Neural-network predictions for possibly hypothetical materials (not simulated directly)

We ran ML-r2SCAN+rVV10 on Si₁₅.₁Hf₁₂.₇Al₆.₅O₆₅.₆ glass (remark: a learned potential made the glass) and found that its density is 4.98 g/cm³.
We ran ML-r2SCAN on Si₂₇.₉Ca₇Al₃.₉O₄₆.₅N₁₄.₇ glass (remark: a learned potential made the glass) and found that its static dielectric constant is 7.15.
When the (110) face of tetragonal SnZrO₄ in I4₁md, #109 is calculated with ML-r2SCAN, the surface energy is 1.35 J/m².
When Ge₁₅.₂Ti₈.₈Te₇.₇Al₂O₆₆.₃ glass is calculated with ML-r2SCAN+rVV10 (remark: a learned potential made the glass), the Young's modulus is 62 GPa.
When MgLaIn3 in P21/m is calculated with ML-r2SCAN, the plasma frequency is 3.29 eV.
When tetragonal DyPd₂Ni₂ in I4/mmm, #139 is calculated with ML-r2SCAN, the phonon-limited resistivity at 300 K is 13.7 μΩ cm.
We ran ML-r2SCAN on Cr10BP in P-6m2 and found that its estimated band gap is 0.00 eV.
We ran ML-HSE06 on a learned potential's paths on H migration by the interstitial mechanism in C5H9O2N in P21/c (charge: 3, path: the easiest) and found that its migration barrier is 0.38 eV.
We ran an ML model of the study of adsorption in HSE06 (starting from r2SCAN's structures) on the (101̄3) face of trigonal ScS₂ in P3̄m1, #164 and found that its adsorption energy of H by HSE06 is -0.66 eV.
When amorphous Al66Y21Ti13 oxide is calculated with ML-r2SCAN+rVV10 (remark: a learned potential made the glass), the density is 3.78 g/cm³.
When VSn₂ deposited on CdS (101̄0) is calculated with ML-r2SCAN, the interface energy is 0.53 J/m².
We ran ML-r2SCAN on the (110) face of cubic KNaTc₂O₆ in Fm3̄m, #225 and found that its work function is 4.65 eV.
When orthorhombic KPrZnTe₃ in Cmcm, #63 (T = 300 K) is calculated with ML-r2SCAN+rVV10, the isotopically pure lattice thermal conductivity is 0.88 W/(m K).
We ran ML-r2SCAN on Nb₃Os deposited on AlN (0001̄) and found that its interface energy is 2.54 J/m².
When La$_{0.58}$Si$_{0.42}$O$_{x}$N$_{y}$ glass (N/(N+O) = 0.19) is calculated with ML-r2SCAN (remark: a learned potential made the glass), the formation energy is -3.03 eV/atom.
We ran ML-r2SCAN on Ta15Zn2Cu6Si2W in P-3m1 and found that its formation energy is -0.11 eV per atom.
When tin dissolved at low concentration in tetragonal Ga in I4/mmm, #139 is calculated with ML-r2SCAN, the heat of solution from its element is 0.68 eV.
When trigonal MgSb₂O₆ in P3̄1m, #162 is calculated with ML-r2SCAN, without spin-orbit coupling, over all directions, the electron effective mass is 0.33 electron masses.
We ran ML-PBEsol on NdSc7Ta8C16 in P-1 and found that its formation energy is -0.61 eV per atom.
We ran an ML model of a learned potential on Si₂₁.₇Sc₁₂.₅Mg₇.₅O₃₄.₉N₂₃.₃ glass and found that its density is 3.11 g/cm³.
When Vac_Pt[0] in tetragonal NbPt₅Al in P4/mmm, #123 (Pt-rich regime) is calculated with ML-r2SCAN, the formation energy is 1.72 eV.
We ran ML-r2SCAN on orthorhombic Ca₈Mg₂Sn in Immm, #71 and found that its plasma frequency is 2.38 eV.
We ran ML-r2SCAN+rVV10 with HSE06 band edges on an orthorhombic ScAlN₂ (010) [wurtzite (10-10)]/tetragonal ZrGeO₄ (001) junction and found that its valence offset (film less substrate) is 2.63 eV.
We ran ML-HSE06 on rhombohedral Li₂TiTe₃ in R3̄, #148 and found that its static dielectric constant is 47.5.